Machine-learning estimates, not calculations

Calculations on Zr-site C paired with Zr-site La in monoclinic ordered Hf₀.₅Zr₀.₅O₂ [Pc, No. 7] (compositionally ordered alloy) with surrogate HSE yield an association energy for C_Zr¹⁺ + La_Zr¹⁻ → (C_Zr-La_Zr)⁰ (energy released on pairing) of 0.98 eV.

Calculations on Ca on Al's site next to Mn on Al's site in wurtzite AlN [P63mc] with estimated HSE yield an association energy for neutral pair from neutral constituents (energy released on pairing) of 1.13 eV.

Calculations on O-site As paired with an interstitial Co atom in alpha-aluminium oxide with surrogate HSE yield an association energy for neutral pair from neutral constituents (energy released on pairing) of 4.19 eV.

Calculations on a N vacancy paired with a native Ga interstitial in wurtzite gallium(III) nitride with ML-estimated HSE yield an association energy for neutral pair from neutral constituents (energy released on pairing) of 3.39 eV.

Calculations on As-site O paired with an interstitial Cr atom in zinc-blende gallium(III) arsenide [F4̄3m, No. 216] with ML-predicted HSE yield an association energy for O_As¹⁺ + Crᵢ⁰ → (O_As-Crᵢ)¹⁺ (energy released on pairing) of 0.93 eV.

With estimated HSE, we obtain for a substitutional F atom paired with a substitutional Si atom in cubic diamond (carbon) an association energy for F_C⁰ + Si_C⁰ → (F_C-Si_C)⁰ (energy released on pairing) of 2.47 eV.

Calculations on Ge-site Ni paired with an interstitial O atom in zinc-blende Si₀.₅Ge₀.₅ [F4̄3m, No. 216] (compositionally ordered alloy) with surrogate HSE yield an association energy for neutral pair from neutral constituents (energy released on pairing) of 0.78 eV.

Calculations on Hf-site Ga paired with a Si-on-Hf antisite in zircon-type hafnium orthosilicate with ML-estimated HSE yield an association energy for Ga_Hf¹⁻ + Si_Hf²⁻ → (Ga_Hf-Si_Hf)³⁻ (energy released on pairing) of -0.19 eV.